Machine-learning estimates for possibly hypothetical materials (not calculations).

With ML-r²SCAN, we obtain for Cu5GaP (space group P4/mmm) a mean linear CTE at room temperature of 18 ×10⁻⁶ K⁻¹. Calculations on HgPtO3 (space group R-3) with ML-r²SCAN, quasi-harmonic to first order yield a r²SCAN orientation-averaged coefficient of linear thermal expansion at room temperature of 6 ×10⁻⁶ K⁻¹. Calculations on MoTeO₆ (space group C2/m) with ML-r²SCAN, quasi-harmonic to first order yield a r²SCAN orientation-averaged coefficient of linear thermal expansion at room temperature of 9 ×10⁻⁶ K⁻¹. With ML-r²SCAN, we obtain for ScInGa2Ni2O8 (space group Imm2) a mean linear CTE at room temperature of 6 ×10⁻⁶ K⁻¹.